Machine-learning estimates for known or invented materials (not simulated directly):

Task: estimate the ML-r2SCAN result for Sr₃Hf₂N₂ in P2₁/m.
Answer: intraband plasma energy at the r2SCAN level 2.3 eV

Task: estimate the ML-r2SCAN result for BeGe₄MoOsW₃ in P4̄2m.
Answer: Drude plasma energy ħΩ_p 2.9 eV

Q: What does ML-r2SCAN give for LaRh4Ir2 in I4/mmm?
A: The Drude plasma energy ħΩ_p is 4.7 eV.

Q: What does ML-r2SCAN give for Co₂MnN₃ in R3m?
A: The Drude plasma energy ħΩ_p is 2.6 eV.

Q: What does ML-r2SCAN give for Lu₂TcB₆ in Pbam?
A: The Drude plasma energy ħΩ_p is 2.1 eV.

Task: estimate the ML-r2SCAN result for Ti₅Ge₂Sb₂ in Cmce.
Answer: Drude plasma energy ħΩ_p 1.7 eV

Q: What does ML-r2SCAN give for HfAgCuGa in F4̄3m?
A: The Drude plasma energy ħΩ_p is 5.5 eV.

Q: What does ML-r2SCAN give for Pd₅Sn₈ in P3̄m1?
A: The Drude plasma energy ħΩ_p is 5.0 eV.

Task: estimate the ML-r2SCAN result for Ca₃AuZn in Cmcm.
Answer: Drude plasma energy ħΩ_p 4.2 eV

Q: What does ML-r2SCAN give for ScZrNi₂Au₂ in P3̄m1?
A: The Drude plasma energy ħΩ_p is 4.3 eV.

Task: estimate the ML-r2SCAN result for NbAg₂ in P6₄22.
Answer: Drude plasma energy ħΩ_p 4.1 eV

Q: What does ML-r2SCAN give for BaSc2MnPd9 in R-3m?
A: The Drude plasma energy ħΩ_p is 2.9 eV.